Estimates, from a fitted model

Columns: ML-estimated lattice parameter a [ångströms]; ML-estimated bulk modulus [GPa]; ML-estimated melting temperature [K]
Zn₁.₁₅Na₀.₈₅ (P4/mmm) is 7.59, 26.3, 567
F₂LiPd (Fm3̄m) is 3.739, 70, 1027
Gd5Mg5Cr12Mn4Si6 (P4/mmm) is 5.429, 88, 1445
DyFePdSi₂ (I4/mmm) is 4.030, 134, 1720
In₀.₈₄Al₀.₁₆As (F4̄3m) is 6.37, 62, 1211
Cu₀.₁In₀.₉Cr₂Se₄ (Fd3̄m) is 11.15, 69, 1342
O₃P₂Te₂ (I4̄c2) is 8.70, 13.3, 576
AlN₂ (Pa3̄) is 4.488, 285, 1764
Br₆GdRb₃ (Fm3̄m) is 10.55, 14.8, 991
AlMn₃Nb₂ (P6₃/mmc) is 4.912, 171, 1707
AsBiO₃Sr₃ (P6₃/mmc) is 5.028, 53, 1590
VGa (R-3m) is 4.481, 144, 1554
Pd₁₃Sb (Fm3̄c) is 7.18, 180, 1558
OSiZr (P4/nmm) is 3.433, 181, 2112
KSrSb (P4/nmm) is 7.04, 24.1, 1335
Sr3Ta2MgO9 (P-3m1) is 5.302, 147, 2324
PW₃ (P4/mmm) is 7.98, 299, 2254
EuRh (Pm3̄m) is 3.731, 75, 1411
Ge₁₂NdRu₄ (Im3̄) is 8.10, 133, 1444
AuOCl0.44I0.56 (P4/nmm) is 6.88, 34.6, 663
Fe₃KTe₃ (P6₃/m) is 8.53, 24.1, 1040
Co₄DyIn (P6/mmm) is 5.383, 127, 1555
Br₆Rb₂S (Fm3̄m) is 10.52, 15.8, 815
Dy₂Ga₆PtSi₄ (R3̄m) is 4.134, 92, 1211